Formula; Functional; Schottky barrier Φn [eV]
K-terminated KMgF3(001) (cubic perovskite type)/Al(111) interface; ML-r²SCAN+rVV10 with HSE06 band edges; 3.66
Y2SiO5(001) (X2 oxyorthosilicate type)/Ti(0001) interface; ML-r²SCAN+rVV10 with HSE06 band edges; 2.07
BaO(001) (rock salt type)/Ir(111) interface; ML-r²SCAN+rVV10 with HSE06 band edges; 2.08
Sb(0001) on YTaO4(010) (M′-fergusonite structure); ML-r²SCAN+rVV10 with HSE06 band edges; 1.52
Hf-terminated SrHfO3(101) (orthorhombic perovskite type)/TiN(001) interface; ML-r²SCAN+rVV10 with HSE06 band edges; 1.62
AlF3(10−10) (rhombohedral trifluoride type)/TiN(001) interface; ML-r²SCAN+rVV10 with HSE06 band edges; 1.82
Ta2O5(100) (B-type pentoxide type)/Sn(100) interface; ML-r²SCAN+rVV10 with HSE06 band edges; 0.47
YVO4(110) (zircon type)/Pt3Sn(111) interface; ML-r²SCAN+rVV10 with HSE06 band edges; 0.61
ZrO2-terminated BaZrO3(001) (cubic perovskite type)/Ru(0001) interface; ML-r²SCAN+rVV10 with HSE06 band edges; 1.79
Ta2O5(111) (B-type pentoxide type)/Ni(001) interface; ML-r²SCAN+rVV10 with HSE06 band edges; 1.11
BaF2(111) (fluorite type)/Tl(0001) interface; ML-r²SCAN+rVV10 with HSE06 band edges; 3.01
Mg(0001) on AlPO4(10−12) (berlinite structure); ML-r²SCAN+rVV10 with HSE06 band edges; 2.00